{"formula": "Cd1 O6 Sc1 Ta1", "sg": "P3̄1c", "xc": "ML-HSE", "predicted least direct gap with spin-orbit coupling [eV]": 2.1}
{"formula": "Al1 K3 O6 Y2", "sg": "C2/m", "xc": "ML-r²SCAN", "predicted least direct gap with spin-orbit coupling [eV]": 4.6}
{"formula": "F6 H1 I1 Rb2 Ru1", "sg": "C222", "xc": "ML-HSE", "predicted least direct gap with spin-orbit coupling [eV]": 2.5}
{"formula": "Au2 Cd1 S4", "sg": "I4₁/a", "xc": "ML-GW (G0W0@r2SCAN)", "predicted least direct gap with spin-orbit coupling [eV]": 1.7}
{"formula": "Ba3 O21 Se2 Si3 Th3", "sg": "P1̄", "xc": "ML-r²SCAN", "predicted least direct gap with spin-orbit coupling [eV]": 3.9}
{"formula": "InGaTeO6", "sg": "P-31c", "xc": "ML-HSE", "predicted least direct gap with spin-orbit coupling [eV]": 3.5}
{"formula": "F4 O2 Rb2 U1", "sg": "C2/m", "xc": "ML-r²SCAN", "predicted least direct gap with spin-orbit coupling [eV]": 2.6}
{"formula": "CdSe", "sg": "Pmmn", "xc": "ML-HSE", "predicted least direct gap with spin-orbit coupling [eV]": 1.5}
{"formula": "SiAg3AsS5", "sg": "Cc", "xc": "ML-GW (G0W0@r2SCAN)", "predicted least direct gap with spin-orbit coupling [eV]": 2.5}
{"formula": "Ca2 H6 Ru1", "sg": "Fm3̄m", "xc": "ML-r²SCAN", "predicted least direct gap with spin-orbit coupling [eV]": 2.8}
{"formula": "NaSr3SiS3", "sg": "P-1", "xc": "ML-HSE", "predicted least direct gap with spin-orbit coupling [eV]": 2.1}
{"formula": "O6 Sn1 Ti2", "sg": "R3", "xc": "ML-HSE", "predicted least direct gap with spin-orbit coupling [eV]": 4.3}